{"compound": "Mg6BeCdS8", "space_group": "P212121", "system": "Mg and Cd on each other's sites, charge: 0", "method": "ML-r²SCAN", "energy to exchange two nearby atoms [eV]": -0.15}
{"compound": "amorphous As20Se73Ta7", "method": "ML-r2SCAN+D3", "remark": "a learned potential made the glass", "formation energy [eV/atom]": -0.10}
{"compound": "bismuth sulfide (Bi3S5)", "space_group": "C2/m, no. 12", "method": "ML-r²SCAN", "estimated band gap [eV]": 1.14}
{"compound": "amorphous Sc49Si33Al18 oxide", "method": "ML-r²SCAN", "remark": "a learned potential made the glass", "formation energy [eV/atom]": -3.31}
{"compound": "Mg-Ga compound MgGa4", "space_group": "I4/mmm, no. 139", "system": "(101) surface", "method": "ML-r²SCAN", "work function [eV]": 3.96}
{"compound": "KTa0.75Sb0.25O3/LaLuO3 on PrScO3(001)", "method": "an ML model of a dielectric-dependent hybrid + SOC", "remark": "this method failed a lab check", "electron barrier from the first layer into the second [eV]": 3.25}
{"compound": "Cu2AgSn3AsO6", "space_group": "P1", "method": "ML-r2SCAN+rVV10", "shear modulus [GPa]": 18.0}
{"compound": "Mn6Ge2Si (11-21) surface", "space_group": "P-62m, no. 189", "method": "ML-RPBE", "adsorption energy of O by RPBE [eV]": -0.94}
{"compound": "zinc magnesium oxide (ZnMg2O4)", "space_group": "I4_1/amd, no. 141", "method": "ML-HSE", "electronic permittivity": 3.40}
{"compound": "barium cesium titanium oxide (Ba3CsTi2O9)", "space_group": "P-3m1, no. 164", "method": "ML-r²SCAN", "formation energy [eV per atom]": -2.83}
{"compound": "P-6m2 WN(0001) grown on P6_3/mmc Hg(0001)", "method": "ML-r2SCAN+rVV10", "remark": "this method failed a lab check", "work of separation [J/m²]": 2.76}
{"compound": "Fe-Ga compound Fe2Ga3", "space_group": "P4_132, no. 213", "method": "ML-r²SCAN", "mean linear thermal expansion at 300 K [ppm/K]": 17.0}
{"compound": "LaAl0.75Sc0.25O3/PbTiO3 on NaTaO3(001)", "method": "an ML model of a dielectric-dependent hybrid + SOC", "remark": "this method failed a lab check", "hole barrier from the first layer into the second [eV]": -1.27}
{"compound": "CsTaO3", "space_group": "Pnma", "method": "ML-PBE0", "formation energy [eV per atom]": -2.67}
{"compound": "LuY(PO4)2", "space_group": "I-4m2, no. 119", "method": "ML-r2SCANh", "electronic permittivity": 3.03}
{"compound": "ZnIn2TeS3", "space_group": "P1, no. 1", "system": "In-on-Zn antisite", "method": "ML-HSE", "remark": "further charges may be stable", "transition level above valence band (+1/0) [eV]": 2.01}
{"compound": "Sr-Al-Ga-Ir compound SrAlGaIr", "space_group": "P6mm, no. 183", "method": "ML-vdW-DF-cx", "formation energy [eV per atom]": -0.57}
{"compound": "La-Y-Mg compound La3Y2Mg3", "space_group": "Immm, no. 71", "system": "(011) surface", "method": "ML-BEEF-vdW, on RPBE's structures", "adsorption energy of H by BEEF-vdW [eV]": -0.77}
{"compound": "amorphous B31Cu54Mo15", "method": "ML-r²SCAN", "remark": "a learned potential made the glass", "density [g/cm³]": 8.12}
{"compound": "Mg2SnGeAs4", "space_group": "P-43m, no. 215", "system": "vacancy-mediated Mg self-diffusion, ion charge: 2, path: the easiest", "method": "ML-r2SCAN on a learned potential's paths", "migration barrier [eV]": 0.99}
{"compound": "sodium copper titanium selenide (NaCuTiSe3)", "space_group": "P2_1/m, no. 11", "system": "Ti-on-Cu antisite", "method": "ML-r2SCAN with HSE06 band edges", "remark": "further charges may be stable", "transition level above valence band (0/-1) [eV]": 0.72}
{"compound": "SnTl2O4", "space_group": "P2/c", "system": "(10-1) surface", "method": "ML-r²SCAN", "ionization energy [eV]": 5.80}
{"compound": "Fm-3m NaBr(100) on top of I-42m Cu2CdSnS4(001)", "method": "ML-r2SCAN+rVV10 with HSE06 band edges", "valence offset (film less substrate) [eV]": -1.91}
{"compound": "P4/mmm NbIr(100)/P-3m1 Ge2Sb2Te5(0001) interface", "method": "ML-r2SCAN+rVV10 with HSE06 band edges", "remark": "this method failed a lab check", "electron barrier [eV]": 0.09}
{"compound": "Ni5Ga3/InAs(001)", "method": "ML-r²SCAN", "interface energy [J/m²]": 1.01}
{"compound": "C15H10ClNOS2", "space_group": "P-1, no. 2", "method": "ML-r2SCAN+rVV10", "hole mass [m_e]": 7.6}
{"compound": "monolayer phosphorene on Ti2CCl2", "method": "ML-r2SCAN+rVV10", "unrelaxed work of separation [J/m²]": 0.26}
{"compound": "C2H14CoCl8N2O4V2", "space_group": "P-1, no. 2", "method": "ML-r2SCAN+U+rVV10", "estimated band gap [eV]": 1.90}
{"compound": "amorphous La0.57Ti0.32Zr0.11O1.715", "method": "ML-r²SCAN", "remark": "a learned potential made the glass", "static dielectric constant": 24.5}
{"compound": "Ba3Al3N5", "space_group": "P213", "method": "ML-r²SCAN", "remark": "without LO-TO splitting", "highest zone-center phonon [cm⁻¹]": 772}
{"compound": "Rb2Zr(PO4)2", "space_group": "P-3", "method": "ML-r2SCAN, quasi-harmonic to first order", "mean linear thermal expansion at 300 K by r2SCAN [10⁻⁶/K]": 13.5}
{"compound": "Sr-La-Mg-Al compound SrLaMgAl", "space_group": "F-43m, no. 216", "method": "ML-r²SCAN", "plasma frequency [eV]": 2.71}